Estimated by a model fitted to DFT

Crystal, Method, Remark, Interfacial work of separation [J m-2]
orthorhombic NiB (110) on a cubic NbC (100) substrate, ML-predicted r2SCAN+rVV10, -, 2.43
cubic FeNi3 (100) on a hexagonal V2AlC (0001) substrate, ML-predicted r2SCAN+rVV10, -, 6.05
tetragonal Ir3Si (101) on a tetragonal IrO2 (110) substrate, ML-predicted r2SCAN+rVV10, -, 2.47
cubic Ge (100) on a tetragonal SrZnF4 (001) substrate, ML-predicted r2SCAN+rVV10, -, 0.45
Ba (110) on a ZrO2 (001) (baddeleyite type) substrate, ML-predicted r2SCAN+rVV10, this method failed a lab check: a work of adhesion's change between two substrates, 1.24
Rh (111) on a C-terminated antiperovskite-structured Ti3AlC (001) substrate, ML-predicted r2SCAN+rVV10, "this method has passed no lab check, and failed one on pairs that react", 4.66
Fm-3m SrO(100) on Fm-3m MgS(100), ML-predicted r2SCAN+rVV10, -, 1.11
hexagonal MgB2 (10-10) on a cubic MgPd (100) substrate, ML-predicted r2SCAN+rVV10, -, 3.17
hexagonal Be (0001) on a monoclinic Ba2ZnO3 (010) substrate, ML-predicted r2SCAN+rVV10, this method failed a lab check: work of separation, 0.65
orthorhombic BeO2H2 (001) on a cubic SnF3 (100) substrate, ML-predicted r2SCAN+rVV10, -, 0.88
Ni (111) on a SiC (11−20) (4H type) substrate, ML-predicted r2SCAN+rVV10, this method failed its lab check, 3.65
cubic Nb3Ge (110) on a cubic VH2 (111) substrate, ML-predicted r2SCAN+rVV10, -, 3.28
monoclinic Ga2O3 (100) on an orthorhombic SiS2 (100) substrate, ML-predicted r2SCAN+rVV10, -, 0.2
monoclinic Pd5B2 (100) on a rhombohedral InF3 (01-12) substrate, ML-predicted r2SCAN+rVV10, this method failed a lab check: work of separation, 1.12
cubic LaMg (100) on a monoclinic CuAl (001) substrate, ML-predicted r2SCAN+rVV10, -, 2.73
P63/mmc Zr(10-11) on I4/mmm Gd2BiO2(001), ML-predicted r2SCAN+rVV10, -, 2.91
cubic LiZnP (110) on a cubic CoAl2O4 (110) substrate, ML-predicted r2SCAN+rVV10, -, 1.5
tetragonal Mo5Ge3 (110) on a cubic PtAl (110) substrate, ML-predicted r2SCAN+rVV10, -, 3.84
hexagonal BaAg5 (10-10) on a tetragonal LaOBr (001) substrate, ML-predicted r2SCAN+rVV10, this method failed a lab check: work of separation, 0.45
P213 PtAl(110) on Im-3m Li(110), ML-predicted r2SCAN+rVV10, -, 2.68
P63mc MoN(10-10) on F-43m AlAs(100), ML-predicted r2SCAN+rVV10, this method failed a lab check: work of separation, 2.23
cubic Ni (111) on a hexagonal Al5C3N (0001) substrate, ML-predicted r2SCAN+rVV10, this method failed a lab check: work of separation, 1.94
V(110) on HfSi2(111) (C49 structure), ML-predicted r2SCAN+rVV10, "this method has passed no lab check, and failed one on pairs that react", 4.55
cubic Ra (100) on a hexagonal HfB2 (11-20) substrate, ML-predicted r2SCAN+rVV10, -, 1.96